Estimated by a model fitted to DFT

loellingite FeAs₂(101)/tetragonal ZnGa₂Te₄(100) junction
functional: ML-predicted r2SCAN+rVV10
interfacial work of separation: 0.68 J/m²

cubic ScB₁₂(100)/tetragonal CoSn₂(101) junction
functional: ML-predicted r2SCAN+rVV10
interfacial work of separation: 1.87 J/m²

Au(001) on a rutile-type TiO₂(100) substrate
functional: ML-predicted r2SCAN+rVV10
remark: this method failed a lab check: a work of adhesion's change between two substrates
interfacial work of separation: 0.5 J/m²

monoclinic Ti₈Se₃(001)/trigonal Ni₂In₃(01-11) junction
functional: ML-predicted r2SCAN+rVV10
interfacial work of separation: 2.25 J/m²

orthorhombic MoGe₂(100)/tetragonal Rb₂CaH₄(001) junction
functional: ML-predicted r2SCAN+rVV10
remark: this method failed a lab check: work of separation
interfacial work of separation: 0.55 J/m²

I41md TaAs(001) on C2/m Zn2V2O7(110)
functional: ML-predicted r2SCAN+rVV10
remark: this method failed a lab check: work of separation
interfacial work of separation: 2.78 J/m²

H-phase Ti₂AlN(10-10)/hexagonal Tm(0001) junction
functional: ML-predicted r2SCAN+rVV10
interfacial work of separation: 2.41 J/m²

full-Heusler Co₂MnAl(100)/cubic Sr₃SnO(100) junction
functional: ML-predicted r2SCAN+rVV10
interfacial work of separation: 1.99 J/m²